ML-r2SCAN+rVV10 with HSE06 band edges gives Te vacancy in Mg2Be3TeS4 in I-4m2 (in the growth that favours it most) (remark: further charges may be stable) a formation energy with Fermi level in mid gap of 1.8 eV.

ML-BEEF-vdW, on RPBE's structures predicts that the (111) facet of Sn<sub>9</sub>Zn<sub>7</sub> in I4/mmm has an adsorption energy of H by BEEF-vdW of 0.4 eV.

ML-r2SCAN+rVV10 gives In<sub>5</sub>GeO<sub>8</sub> in F-43m a bulk modulus of 143 GPa.

ML-r2SCAN gives the (001) facet of Ca<sub>2</sub>ZnAs<sub>2</sub>O<sub>8</sub> in C2/m an ionization potential of 7.2 eV.